A machine-learned model estimated all of the following values to approximate the stated functional; they are not calculations or measurements. Some random noise has been added.

Entry for In(101) on Mo-ended CuAl2-type Mo2B(001) with 6.0e14 atoms/cm² of N between them (remark: this method has passed no lab check, and failed one on pairs that react): ML-predicted r2SCAN+rVV10 work of separation after relaxation = 1.36 J/m2.
Question: For a film of Ni(111) on corundum-type Ga2O3(0001) with 3.1 atoms/nm² of N at the interface (remark: not checked against measurements), what is the relaxed work of separation in ML-predicted r2SCAN? Answer: about 0.4 J/m².
The entry for the W(110)/S-ended 211 MAX-type Ti2SC(0001) interface with O at 11.3 atoms per nm² (remark: this method has passed no lab check, and failed one on pairs that react) records the ML-predicted r2SCAN+rVV10 separation energy per unit area (after relaxation, impurity kept on the side that minimizes the energy) as about 0.3 J/m2.
Evaluating the relaxed separation energy per unit area for the Be(0001)-on-Ti-ended TiB2(0001) (aluminium diboride structure) interface carrying B at a dose of 4.7e14 cm^-2 (remark: not checked against measurements) with ML-predicted r2SCAN gives 3.8 J/m².
Evaluating the relaxed work of separation for a film of Ni(001) on SrO-ended cubic perovskite-type SrTiO3(001) with 0.23 ML of H at the interface (remark: this method failed a lab check: a work of adhesion's change between two substrates) with ML-predicted r2SCAN+rVV10 gives 1.0 J/m2.
According to ML-predicted r2SCAN+rVV10, the film-substrate work of separation (including relaxation, with the impurity remaining on the surface where it is more stable) for a film of AgMg(110) on Mg-ended aluminium diboride-type MgB2(0001) with 0.92 ML of Cl at the interface (remark: this method has passed no lab check, and failed one on pairs that react) equals 0.7 J/m².
For Rh(111) on PdCoO2(01-12) (delafossite structure) with 7.3 atoms/nm² of Cl trapped beneath the film (remark: not checked against measurements), ML-predicted r2SCAN gives the relaxed work of separation as about 0.2 J/m².
The entry for Al2O3(0001) (corundum structure) coated with Rh(111), with 2.6e14 atoms/cm² of P at the boundary (remark: this method failed a lab check: a work of adhesion's change between two substrates) records the ML-predicted r2SCAN+rVV10 relaxed film-substrate work of separation as about 1.17 J/m2.
The short answer is that the ML-predicted r2SCAN+rVV10 work of separation (relaxed separated slabs minus the joined interface, per unit area, with the impurity on its preferred side) for Sr(001) in contact with Zr-ended ZrB2(0001) (aluminium diboride structure) across an interface containing Mn at a coverage of 1.33 ML (remark: this method has passed no lab check, and failed one on pairs that react) is 2.4 J/m².
If ML-predicted r2SCAN+rVV10 is used for an interface holding 1/4 ML of O between Rh(001) and In2O3(110) (bixbyite structure) (remark: this method failed a lab check: a work of adhesion's change between two substrates), the resulting relaxed separation work (lower of the values for leaving the impurity on the film or on the substrate) is 1.6 J/m2.
